| compound | space group | method | electronic polarizability α$_e$ [Å³ per formula unit] |
|---|---|---|---|
| O$_{32}$Si$_7$Zr$_9$ | I$\bar{4}$2m, no. 121 | ML-r2SCAN | 50.7 |